Surrogate-model predictions for known or invented materials (not simulated directly).

Task: estimate the ML-r2SCANh result for Sr3Te2Se (Cc).
Answer: predicted smallest direct band-gap energy Eg,dir 3.25 eV

Task: estimate the ML-DFT-HSE06 result for Cu₂S₂SiTe₂Zn (P1).
Answer: predicted smallest direct band-gap energy Eg,dir 1.95 eV

Task: estimate the ML-DFT-HSE06 result for CaF₄Zn (I4₁/amd).
Answer: predicted smallest direct band-gap energy Eg,dir 7.42 eV

Q: What does ML-DFT-HSE06 give for CuO₈P₂Pb₂ (C2/m)?
A: The predicted smallest direct band-gap energy Eg,dir is 4.07 eV.

Task: estimate the ML-DFT-r2SCAN result for LaSbS3 (C2/m).
Answer: predicted smallest direct band-gap energy Eg,dir 1.47 eV

Task: estimate the ML-DFT-r2SCAN result for AlBa₂Li₂O₁₂P₃ (P2₁/c).
Answer: predicted smallest direct band-gap energy Eg,dir 5.88 eV

Task: estimate the ML-PBE0 result for ClFK (I4/mmm).
Answer: predicted smallest direct band-gap energy Eg,dir 5.61 eV

Task: estimate the ML-DFT-HSE06 result for CuSSbSe₄Y₂ (Pnma).
Answer: predicted smallest direct band-gap energy Eg,dir 1.76 eV

Q: What does ML-r2SCAN+U give for Al₂FeO₆V (Pca2₁)?
A: The predicted smallest direct band-gap energy Eg,dir is 0.90 eV.

Q: What does ML-DFT-HSE06 give for Na3TlAg2O6 (C2/m)?
A: The predicted smallest direct band-gap energy Eg,dir is 2.43 eV.

Task: estimate the ML-DFT-r2SCAN result for Ge₂SeTe (Pmc2₁).
Answer: predicted smallest direct band-gap energy Eg,dir 0.60 eV

Task: estimate the ML-DFT-HSE06 result for MoO₄Zr (I4₁/amd).
Answer: predicted smallest direct band-gap energy Eg,dir 3.42 eV

Q: What does ML-r2SCAN+U give for FeNaO₅Rh₂ (P6₃/mmc)?
A: The predicted smallest direct band-gap energy Eg,dir is 1.26 eV.

Q: What does ML-DFT-HSE06 give for SrTe₆ThY₂ (R3)?
A: The predicted smallest direct band-gap energy Eg,dir is 2.43 eV.

Task: estimate the ML-DFT-HSE06 result for Na₅P₃Si (P2₁/c).
Answer: predicted smallest direct band-gap energy Eg,dir 2.07 eV

Task: estimate the ML-DFT-r2SCAN result for GaP2 (Pnnm).
Answer: predicted smallest direct band-gap energy Eg,dir 0.94 eV

Task: estimate the ML-DFT-r2SCAN result for Cs3Ra2AmO6 (R3m).
Answer: predicted smallest direct band-gap energy Eg,dir 0.93 eV

Task: estimate the ML-DFT-HSE06 result for BaGa₂O₄ (Fd3̄m).
Answer: predicted smallest direct band-gap energy Eg,dir 4.20 eV

Task: estimate the ML-DFT-HSE06 result for Tl3CeLa2S6 (C2/m).
Answer: predicted smallest direct band-gap energy Eg,dir 2.84 eV

Q: What does ML-r2SCAN+rVV10 give for C₁₀H₆Br₂ (Pnma)?
A: The predicted smallest direct band-gap energy Eg,dir is 2.66 eV.

Q: What does ML-DFT-r2SCAN give for YHfO2N (Imma)?
A: The predicted smallest direct band-gap energy Eg,dir is 2.92 eV.

Task: estimate the ML-DFT-HSE06 result for CaI₂O₆ (P3̄).
Answer: predicted smallest direct band-gap energy Eg,dir 5.30 eV

Task: estimate the ML-DFT-HSE06 result for Ce₂O₅RaV (Immm).
Answer: predicted smallest direct band-gap energy Eg,dir 1.17 eV

Task: estimate the ML-DFT-HSE06 result for Ag₂CaS₂ (P3̄m1).
Answer: predicted smallest direct band-gap energy Eg,dir 1.92 eV